However they are worded, all statements below give machine-learned estimates of the named method's results, not calculations or measurements. Some random noise has been added.

Note on the (Bi<sub>Te</sub>–Hf<sub>Zn</sub>) defect complex in zinc telluride: pairing energy (> 0 is attractive) for neutral pair from neutral constituents with ML-HSE06 hybrid DFT is 2.08 eV.
Using ML-HSE06 hybrid DFT, we find that the E_bind (neutral pair from neutral constituents, positive = bound) for C on Ge's site next to interstitial Nb in diamond-cubic Ge (Fd-3m) is about 1.2 eV.
For substitutional beryllium on the Si site sitting between the ScP (relaxed from COD 2310238) film and the Si(001) surface (remark: an idealized interface), ML-r2SCAN meta-GGA gives the segregation energy per atom (most stable interface position minus a position inside the semiconductor) as -2.18 eV.
Modelling an arsenic–zirconium defect pair (As_O–Zr_Y) in C-type Y₂O₃ with ML-HSE06 hybrid DFT, one finds that the complex binding energy (positive = bound) for neutral defects is 3.4 eV.
In ML-r2SCAN meta-GGA, the impurity-modified work of separation associated with the Al(111)/Zr-terminated ZrB$_{2}$(0001) interface with 1.2e15 atoms/cm² of hydrogen (remark: not checked against measurements) is 1.3 J/m^2.
Applied to an interstitial gold atom at the interface of SiGe(001) with an overlayer of ScGe (remark: an idealized interface), ML-r2SCAN meta-GGA gives the solute segregation energy (energy with the dopant at its preferred interface site less that with it in the semiconductor) as -1.5 eV.
Based on ML-r2SCAN meta-GGA, the work of separation (relaxed separated slabs minus the joined interface, per unit area, with the impurity on its preferred side) for K(110)/MgO(110) with 7.1 atoms/nm² of hydrogen between film and substrate (remark: not checked against measurements) is estimated at 1.15 J/m^2.
The predicted binding energy (positive if they attract) (between neutral defects) for the Ca(B)-Cl(i) associate in cubic BAs (F-43m), using ML-HSE06 hybrid DFT, is 2.6 eV.
As for a pair made of a C-for-S substitution and a Sc interstitial in 2H-WS2 (P6_3/mmc), the pair binding energy for neutral pair from neutral constituents (energy cost of separating the pair) with ML-HSE06 hybrid DFT comes out at 2.9 eV.
Property: interfacial work of separation (both surfaces relaxed, impurity retained by the one that binds it more strongly); system: the Ag(001)-on-PtCoO$_{2}$(01$\bar{1}$2) interface carrying carbon at a dose of 3.5e14 cm^-2 (remark: this method has passed no lab check, and failed one on pairs that react); ML-r2SCAN+rVV10 value: 1.9 J/m^2.
In this work, the dopant segregation energy for interstitial cobalt where HfSi$_{2}$ meets Ge(001) (remark: an idealized interface) at the ML-r2SCAN meta-GGA level is -2.92 eV.
This section concerns Mo$_{2}$C(111) covered first with 3.4 atoms of carbon per square nanometre and then with RuAl(110) (remark: not checked against measurements), whose relaxed separation energy per unit area in ML-r2SCAN meta-GGA is 3.2 J/m^2.
According to ML-HSE06 hybrid DFT, the binding energy Eb for neutral pair from neutral constituents (> 0 is attractive) for the H_i–Cl_i complex in α-germanium equals 1.4 eV.
ML-r2SCAN meta-GGA puts the relaxed work of separation (impurity left on the energetically preferred surface) for an interface holding chlorine at a dose of 5.0e14 cm^-2 between Ni(001) and TiN(001) (remark: not checked against measurements) at 0.49 J/m^2.
